ML-r2SCAN with HSE06 band edges gives Sc on the La site in La$_2$Si$_2$O$_7$ (space group #2) (in the growth limit that most favours this defect) (remark: further charges may be stable) a defect formation energy with E$_F$ halfway between the VBM and CBM of 1.08 eV.
an ML model of the study of a defect (r2SCAN, against HSE06's band edges) gives interstitial S in TiO$_2$ (space group #141) (remark: further charges may be stable) a defect formation energy for a midgap Fermi level, minimized over the allowed atomic chemical potentials of 0.89 eV.
ML-r2SCAN+rVV10 with HSE06 band edges gives interstitial H in NbAg$_3$Te$_2$S$_2$ (space group #35) (in the growth limit that most favours this defect) (remark: further charges may be stable) a defect formation energy with E$_F$ halfway between the VBM and CBM of 1.99 eV.
ML-r2SCAN with HSE06 band edges predicts that Si on Ga's site in Ga2GeSe (space group I-42d) (in the growth that favours it most) (remark: further charges may be stable) has a defect formation energy with E$_F$ halfway between the VBM and CBM of 0.91 eV.
ML-r2SCAN with HSE06 band edges gives a native Cs interstitial in NbCsS$_5$ (space group #14) (in the growth limit that most favours this defect) (remark: further charges may be stable) a defect formation energy with E$_F$ halfway between the VBM and CBM of 2.26 eV.
an ML model of the study of a defect (r2SCAN+rVV10, against HSE06's band edges, with one trapped carrier's self-interaction removed) predicts that Li on the Mg site in GaMg$_2$AgTe$_4$ (space group #121) (remark: further charges may be stable) has a defect formation energy for a midgap Fermi level, minimized over the allowed atomic chemical potentials of 0.08 eV.
ML-r2SCAN with HSE06 band edges gives the Mg_Er defect in ErBi₂O₄F (space group P4/mmm) (at the chemical potential limit most favorable to the defect) (remark: further charges may be stable) a defect formation energy with E$_F$ halfway between the VBM and CBM of 1.41 eV.
an ML model of the study of a defect (r2SCAN, against HSE06's band edges, with one trapped carrier's self-interaction removed) gives Sb on the Ti site in TiSr$_2$O$_4$ (space group #139) (remark: further charges may be stable) a defect formation energy for a midgap Fermi level, minimized over the allowed atomic chemical potentials of -1.16 eV.
ML-r2SCAN+rVV10 with HSE06 band edges gives Te on the S site in Sb$_2$S$_3$ (space group #62) (in the growth limit that most favours this defect) (remark: further charges may be stable) a defect formation energy with E$_F$ halfway between the VBM and CBM of 0.24 eV.
an ML model of the study of a defect (r2SCAN, against HSE06's band edges) predicts that Sb on the N site in Al$_3$YN$_4$ (space group #8) (remark: further charges may be stable) has a defect formation energy for a midgap Fermi level, minimized over the allowed atomic chemical potentials of 2.14 eV.
an ML model of the study of a defect (r2SCAN, against HSE06's band edges) gives Ge on the As site in InCsAs$_4$ (space group #5) (remark: further charges may be stable) a defect formation energy for a midgap Fermi level, minimized over the allowed atomic chemical potentials of 0.70 eV.
ML-r2SCAN with HSE06 band edges predicts that a native Si interstitial in Si$_5$O$_4$Se$_6$ (space group #84) (in the growth limit that most favours this defect) (remark: further charges may be stable) has a defect formation energy with E$_F$ halfway between the VBM and CBM of 4.32 eV.
ML-r2SCAN with HSE06 band edges predicts that a native Sn interstitial in ordered Sn$_{0.75}$Ge$_{0.25}$O$_2$ (space group #21) (in the growth limit that most favours this defect) (remark: further charges may be stable) has a defect formation energy with E$_F$ halfway between the VBM and CBM of -1.36 eV.
ML-r2SCAN with HSE06 band edges predicts that interstitial H in Li$_4$P$_2$S$_6$ (space group #164) (in the growth limit that most favours this defect) (remark: further charges may be stable) has a defect formation energy with E$_F$ halfway between the VBM and CBM of 1.79 eV.
ML-r2SCAN with HSE06 band edges gives the O vacancy in TaAsO$_5$ (space group #14) (in the growth limit that most favours this defect) (remark: further charges may be stable) a defect formation energy with E$_F$ halfway between the VBM and CBM of 1.08 eV.
an ML model of the study of a defect (r2SCAN, against HSE06's band edges) gives interstitial Mg in Ga$_4$GeO$_8$ (space group #12) (remark: further charges may be stable) a defect formation energy for a midgap Fermi level, minimized over the allowed atomic chemical potentials of -0.15 eV.
ML-r2SCAN with HSE06 band edges gives interstitial H in BiLuO$_3$ (space group #15) (in the growth limit that most favours this defect) (remark: further charges may be stable) a defect formation energy with E$_F$ halfway between the VBM and CBM of 0.33 eV.
ML-r2SCAN+rVV10 with HSE06 band edges gives vanadium on the W site in ordered WSe$_{0.5}$S$_{1.5}$ (space group #6) (in the growth limit that most favours this defect) (remark: further charges may be stable) a defect formation energy with E$_F$ halfway between the VBM and CBM of -0.31 eV.
ML-r2SCAN with HSE06 band edges gives Ba on In's site in In(TeO3)Br (space group P21/c) (in the growth that favours it most) (remark: further charges may be stable) a defect formation energy with E$_F$ halfway between the VBM and CBM of 2.00 eV.
ML-r2SCAN with HSE06 band edges predicts that Si on P's site in PrSiP3 (space group Pna21) (in the growth that favours it most) (remark: further charges may be stable) has a defect formation energy with E$_F$ halfway between the VBM and CBM of 1.31 eV.
ML-r2SCAN with HSE06 band edges gives Ti on Ta's site in LuTaO4 (space group P2/c) (in the growth that favours it most) (remark: further charges may be stable) a defect formation energy with E$_F$ halfway between the VBM and CBM of -0.21 eV.
ML-r2SCAN+rVV10 with HSE06 band edges gives N on the O site in Pb$_2$Ag$_2$O$_3$ (space group #139) (in the growth limit that most favours this defect) (remark: further charges may be stable) a defect formation energy with E$_F$ halfway between the VBM and CBM of 3.64 eV.
ML-r2SCAN+rVV10 with HSE06 band edges predicts that interstitial S in TlScS2 (space group R-3m) (in the growth that favours it most) (remark: further charges may be stable) has a defect formation energy with E$_F$ halfway between the VBM and CBM of 1.55 eV.
ML-r2SCAN with HSE06 band edges gives Nd on Zn's site in Ag2ZnSiS4 (space group Pmn21) (in the growth that favours it most) (remark: further charges may be stable) a defect formation energy with E$_F$ halfway between the VBM and CBM of 1.55 eV.
ML-r2SCAN+rVV10 with HSE06 band edges gives interstitial Ga in Ga3AsS3 (space group Pmm2) (in the growth that favours it most) (remark: further charges may be stable) a defect formation energy with E$_F$ halfway between the VBM and CBM of 1.90 eV.
ML-r2SCAN with HSE06 band edges predicts that interstitial Li in double perovskite WMgSr$_2$O$_6$ (space group #87) (in the growth limit that most favours this defect) (remark: further charges may be stable) has a defect formation energy with E$_F$ halfway between the VBM and CBM of 0.00 eV.
ML-r2SCAN+rVV10 with HSE06 band edges gives Ni on the In site in InBiBa$_2$Se$_5$ (space group #36) (in the growth limit that most favours this defect) (remark: further charges may be stable) a defect formation energy with E$_F$ halfway between the VBM and CBM of 0.37 eV.
an ML model of the study of a defect (r2SCAN+rVV10, against HSE06's band edges) predicts that C on the P site in Ca$_2$P$_2$Se$_6$ (space group #148) (remark: further charges may be stable) has a defect formation energy for a midgap Fermi level, minimized over the allowed atomic chemical potentials of 1.66 eV.
ML-r2SCAN with HSE06 band edges predicts that interstitial H in HfO$_2$ (space group #62) (in the growth limit that most favours this defect) (remark: further charges may be stable) has a defect formation energy with E$_F$ halfway between the VBM and CBM of 1.47 eV.
ML-r2SCAN with HSE06 band edges predicts that S on the O site in CaO (space group #136) (in the growth limit that most favours this defect) (remark: further charges may be stable) has a defect formation energy with E$_F$ halfway between the VBM and CBM of 1.59 eV.
an ML model of the study of a defect (r2SCAN, against HSE06's band edges) gives the S vacancy in NaPS$_2$ (space group #15) (remark: further charges may be stable) a defect formation energy for a midgap Fermi level, minimized over the allowed atomic chemical potentials of 1.20 eV.
an ML model of the study of a defect (r2SCAN+rVV10, against HSE06's band edges, with one trapped carrier's self-interaction removed) gives In on the Hg site in ordered Cd$_{0.75}$Hg$_{0.25}$Te (space group #121) (remark: further charges may be stable) a defect formation energy for a midgap Fermi level, minimized over the allowed atomic chemical potentials of -0.06 eV.